ML estimates for materials that may not exist

Ag(111) on YF3(111) (β-YF3 structure) / ML-r2SCAN+rVV10 with HSE06 band edges / Schottky barrier height for electrons 4.26 eV
Pd(111) on top of LiF(001) / ML-r2SCAN+rVV10 with HSE06 band edges / Schottky barrier height for electrons 6.60 eV
Ga(010) on top of YAlO3(100) / ML-r2SCAN+rVV10 with HSE06 band edges / Schottky barrier height for electrons 3.08 eV
Ca(111) on top of Sc2O3(110) / ML-r2SCAN+rVV10 with HSE06 band edges / Schottky barrier height for electrons 1.06 eV
Rh(111) on top of corundum-type Al2O3(11−20) / ML-r2SCAN+rVV10 with HSE06 band edges / Schottky barrier height for electrons 3.72 eV
Tl(0001) on top of BaWO4(101) / ML-r2SCAN+rVV10 with HSE06 band edges / Schottky barrier height for electrons 2.37 eV
Co(0001) on top of Si2N2O(010) / ML-r2SCAN+rVV10 with HSE06 band edges / Schottky barrier height for electrons 4.12 eV
Cu3Au(111) on top of MgAl2O4(001) / ML-r2SCAN+rVV10 with HSE06 band edges / Schottky barrier height for electrons 3.50 eV